Machine-learning estimates, not calculations

GaN (P63mc), S_int(+2), wurtzite by estimated HSE06 → energy barrier for diffusion (excluding formation) 1.43 eV
HfO2 (Pca21), single W atom replacing Hf with the Hf_O substitutional defect as its nearest neighbour by estimated HSE06 (remark: shallow levels aren't counted) → thermodynamic charge transition level (-5/-6) from the valence band 5.9 eV
anatase TiO2, interstitial Cr atoms in the +6 charge state by surrogate r2SCAN → hopping barrier for long-range diffusion 1.92 eV
4H-SiC (P63mc), interstitial Be paired with a Co_i interstitial by surrogate HSE06 (remark: shallow levels aren't counted) → location of ε(+1/0) above the valence band edge 2.52 eV
corundum (Al2O3), Al vacancy beside Sc replacing an Al atom by estimated HSE06 → fixed-charge binding energy (q = -2) 0.52 eV
tetragonal SnO, substitutional Nb on the Sn sublattice beside Cd replacing a Sn atom by ML-estimated HSE06 (remark: shallow levels aren't counted) → energy of the +1/-1 transition above the valence band top 0.19 eV
zircon-type ZrSiO4 (I41/amd), vanadium diffusing interstitially, q=+5 by estimated r2SCAN → migration barrier 1.07 eV
cubic Y2O3 (Ia-3), Ag atom occupying an Y site paired with interstitial N by surrogate HSE06 (remark: shallow levels aren't counted) → ε(-4/-5) − E_V 4.86 eV
molybdenite (MoS2) (P63/mmc), substitutional scandium on the molybdenum sublattice next to an extra, interstitial iron atom by surrogate HSE06 (remark: shallow levels aren't counted) → transition level above valence band (0/-1) 0.98 eV
CaF2, diffusing Ni interstitials, q = +1, fluorite-type by surrogate HSE06 → long-range migration barrier 1.61 eV
bixbyite In2O3 (Ia-3), Mn_In-N_i complex by ML-predicted HSE06 → pair binding energy at total charge +1 0.76 eV
Y3Al5O12 (Ia-3d), C migration by the vacancy mechanism, garnet, on O's site, paired with a vacancy of O, charge +2 by ML-estimated r2SCAN → migration barrier 1.77 eV
HfZrO4 (Pc), Co atom at an interstitial site beside S on the O site, an ordered alloy by ML-HSE06 (remark: shallow levels aren't counted) → +8/+7 level, VBM-referenced 0.3 eV
zinc-blende InP, Ni interstitial adjacent to F at an interstitial site by ML-estimated HSE06 → binding energy of the complex formed via F_i(-1) + Ni_i(+1) → F_i–Ni_i(0) 0.6 eV
MgO (Fm-3m), nearest-neighbour pair of a single Sn atom replacing Mg and the Sc_Mg substitutional defect by estimated HSE06 → pair binding energy (Sc_Mg(0) + Sn_Mg(-1) + e⁻ → Sc_Mg–Sn_Mg(-2)) 0.84 eV
beta-Si3N4, complex of B at a Si site and a Na atom at an interstitial site by ML-predicted HSE06 (remark: shallow levels aren't counted) → transition level below conduction band (+1/0) 5.52 eV